Surrogate-model predictions

crystal & symmetry & system & method & result \\
\hline
wurtzite GaN & - & Te_N substitution beside Ba replacing a Ga atom & ML-estimated HSE06 & binding energy of the +4 complex 1.27 eV \\
CuAu-I ordered InGaAs2 & P-4m2 & first-neighbour pair formed by the Ag_Ga substitutional defect and C at a site normally held by As, an ordered alloy & ML-predicted HSE06 & reaction energy gain for Ag_Ga(-1) + C_As(-1) → Ag_Ga–C_As(-2) -0.2 eV \\
zinc-blende InP & F-43m & O_P substitutional defect and the W_In substitutional defect side by side & ML-predicted HSE06 & stabilization energy of the pair in O_P(+1) + W_In(+1) → O_P–W_In(+2) 0.42 eV \\
bulk hexagonal BN & - & Sr_B-Cl_i pair & ML-HSE06 & complex binding energy, Sr_B(-1) + Cl_i(-1) → Sr_B–Cl_i(-2) 0.67 eV \\
quartz-type GeO2 & - & K on Ge's site next to Zn on Ge's site & ML-estimated HSE06 & energy gain upon K_Ge(-3) + Zn_Ge(-2) → K_Ge–Zn_Ge(-5) -2.27 eV \\
c-In2O3 & - & In vacancy adjacent to substitutional Be on the In site & surrogate HSE06 & energy lowering upon pairing, Be_In(-1) + v_In(0) → Be_In–v_In(-1) 0.62 eV \\
tetragonal SrTiO3 & - & complex of the Cd-on-Sr substitution and one Si atom in place of a host O atom at nearest-neighbour separation & surrogate HSE06 & binding energy (positive if they attract) (Cd_Sr(0) + Si_O(-2) → Cd_Sr–Si_O(-2)) 0.62 eV \\
cubic CeO2 & - & substitutional N on the O site and the O monovacancy side by side & ML-predicted HSE06 & binding energy with pair and constituents neutral 1.6 eV \\
rutile TiO2 & - & complex of an Al atom occupying a Ti site and a Fe_i interstitial & ML-estimated HSE06 & energy gain upon Al_Ti(-1) + Fe_i(+1) → Al_Ti–Fe_i(0) 0.28 eV \\
4H-SiC & - & Be_Si substitutional defect and an interstitial Li atom on neighbouring sites & estimated HSE06 & defect-pair binding energy for Be_Si(-1) + Li_i(+1) → Be_Si–Li_i(0) 1.46 eV \\
wurtzite AlN & - & Nb on Al's site next to Zn on Al's site & surrogate HSE06 & binding energy (positive if they attract) (Nb_Al(+2) + Zn_Al(-1) → Nb_Al–Zn_Al(+1)) 1.19 eV \\
α-Al2O3 & - & Se at a site normally held by O and the Lu_Al substitutional defect on neighbouring sites & estimated HSE06 & binding energy (Fermi level at mid-gap) 0.1 eV \\
SiGe, ordered as zinc blende (the real alloy is random) & - & interstitial Na adjacent to interstitial O & ML-predicted HSE06 & binding energy, neutral complex from neutral partners 0.33 eV \\
zinc-blende CdTe & - & Nb_Cd-Zr_Cd complex & estimated HSE06 & binding energy of the pair in charge state +2 0.12 eV \\
β-gallium oxide & C2/m, monoclinic & complex of a vanadium interstitial and tungsten on the gallium site & surrogate HSE06 & E_b ((W_Ga-vanadium_i) (q = +3) from W_Ga (q = +1) + vanadium_i (q = +2), energy released on pairing) -0.68 eV \\
germanium & - & Sb on Ge's site next to interstitial Cu & surrogate HSE06 & complex binding energy with E_F at the conduction band's bottom -0.11 eV \\
hexagonal La2O3 & - & Ca on La's site next to Ga on La's site & ML-HSE06 & energy gain upon Ca_La(0) + Ga_La(+1) → Ca_La–Ga_La(+1) 0.5 eV \\
InGaZnO4 & P2/m & Mg at a Zn site paired with a Zr atom occupying a Zn site, an ordered alloy & ML-predicted HSE06 & charge-conserving binding energy for Mg_Zn(0) + Zr_Zn(+2) → Mg_Zn–Zr_Zn(+2) 0.07 eV \\
monoclinic ZrO2 & - & complex of substitutional Ba on the Zr sublattice and I replacing an O atom & ML-HSE06 & defect-pair binding energy for Ba_Zr(+1) + I_O(+3) → Ba_Zr–I_O(+4) 1.19 eV \\
Cu2O & Pn-3m & Ti in place of one Cu atom beside Cl at an O site & ML-predicted HSE06 & pair binding energy at total charge 0 0.85 eV \\
CaF2 & Fm-3m & Ga_Ca-F_i pair & ML-predicted HSE06 & binding energy (positive if they attract) (Fermi level at the conduction band's bottom) -0.27 eV \\
HfZrO4 & Pc & F_i interstitial beside Y substituting for Hf, an ordered alloy & surrogate HSE06 & complex binding energy, Y_Hf(0) + F_i(+1) → Y_Hf–F_i(+1) 1.03 eV \\
zinc-blende AlAs & F-43m & F at a site normally held by As adjacent to Cd at a site normally held by Al & estimated HSE06 & binding energy (positive if they attract) (Fermi level at mid-gap) 1.35 eV \\
rutile SnO2 & - & nearest-neighbor pair of an antimony atom occupying a tin site and calcium on the tin site & ML-estimated HSE06 & stabilization energy of the pair in Ca_Sn(-2) + Sb_Sn(+1) → Ca_Sn–Sb_Sn(-1) 1.01 eV \\
cubic GaP & - & interstitial O atom with substitutional Sr on the Ga site as its nearest neighbour & estimated HSE06 & binding energy for E_F pinned at the valence band's top 0.6 eV \\
bixbyite Y2O3 & - & nearest-neighbor pair of an oxygen interstitial and a sulfur atom occupying an oxygen site & ML-predicted HSE06 & defect-pair binding energy for S_O(0) + O_i(-2) → S_O–O_i(-2) 0.41 eV \\
zinc-blende GaAs & - & complex of a vacancy on the Ga sublattice and substitutional W on the Ga site at nearest-neighbour separation & ML-HSE06 & charge-conserving binding energy for W_Ga(+1) + v_Ga(-2) → W_Ga–v_Ga(-1) 1.43 eV \\
cubic BAs & F-43m & interstitial N atom as a nearest neighbour of one Cl atom in an interstitial position & surrogate HSE06 & fixed-charge binding energy for Cl_i(-1) + N_i(-1) → Cl_i–N_i(-2) 0.44 eV \\
ZnTe & F-43m & K_i defect as a nearest neighbour of Cl occupying one Te site & surrogate HSE06 & binding energy evaluated at mid-gap -0.14 eV \\
2H-WS2 & P63/mmc & K_W-V_W pair & ML-estimated HSE06 & charge-conserving binding energy for K_W(0) + v_W(0) → K_W–v_W(0) 3.29 eV \\
silicon & - & hafnium atom occupying a silicon site next to a Pd_Si substitution & ML-estimated HSE06 & energy gain upon Hf_Si(0) + Pd_Si(+1) → Hf_Si–Pd_Si(+1) 0.53 eV \\
polar orthorhombic HfO2 & - & complex of a K atom at an interstitial site and a Ni_i interstitial & ML-predicted HSE06 & binding energy (positive if they attract) (K_i(+1) + Ni_i(+3) → K_i–Ni_i(+4)) -0.43 eV \\